Surrogate-model predictions

Q: What does estimated HSE06 hybrid DFT give for the Ba-P pair (Ba<sub>Zr</sub>–P<sub>O</sub>) in HfO<sub>4</sub>Zr in Pc (ordered alloy structure) (remark: shallow levels aren't counted)?
A: The transition level above valence band (-1/-3) is 3.29 eV.

Q: What does ML-HSE06 hybrid DFT give for the B-F pair (B<sub>Si</sub>–F<sub>C</sub>) in 4H-CSi in P6<sub>3</sub>mc (remark: shallow levels aren't counted)?
A: The transition level above valence band (+1/0) is 1.9 eV.

Q: What does ML-HSE06 hybrid DFT give for the vacancy-Be pair (V<sub>Si</sub>–Be<sub>i</sub>) in Si-I (remark: shallow levels aren't counted)?
A: The transition level above valence band (0/-1) is 0.94 eV.

Task: estimate the ML-HSE06 hybrid DFT result for the Ca-vacancy pair (Ca<sub>B</sub>–V<sub>N</sub>) in h-BN (remark: shallow levels aren't counted).
Answer: transition level above valence band (0/-1) 4.32 eV

Q: What does ML-HSE06 hybrid DFT give for a vacancy of Hf next to interstitial N in monoclinic HfO2 in P21/c (remark: shallow levels aren't counted)?
A: The transition level above valence band (-1/-2) is 2.12 eV.

Q: What does ML-HSE06 hybrid DFT give for Ta on Al's site next to interstitial Cu in alpha-Al2O3 in R-3c (remark: shallow levels aren't counted)?
A: The transition level above valence band (-2/-3) is 7.82 eV.

Task: estimate the ML-predicted HSE06 hybrid DFT result for As on O's site next to Y on Si's site in α-quartz SiO2 in P3221 (remark: shallow levels aren't counted).
Answer: transition level above valence band (+3/+2) 1.05 eV

Q: What does estimated HSE06 hybrid DFT give for the Mo-C pair (Mo<sub>Al</sub>–C<sub>i</sub>) in wurtzite AlN (remark: shallow levels aren't counted)?
A: The transition level above valence band (+6/+4) is 0.06 eV.

Q: What does estimated HSE06 hybrid DFT give for the Sn-Na pair (Sn<sub>Ga</sub>–Na<sub>i</sub>) in β-Ga<sub>2</sub>O<sub>3</sub> in C2/m (remark: shallow levels aren't counted)?
A: The transition level above valence band (+2/0) is 4.13 eV.

Q: What does ML-estimated HSE06 hybrid DFT give for the Ba-Lu pair (Ba<sub>Zr</sub>–Lu<sub>Zr</sub>) in monoclinic O<sub>2</sub>Zr (remark: shallow levels aren't counted)?
A: The transition level above valence band (0/-1) is 0.85 eV.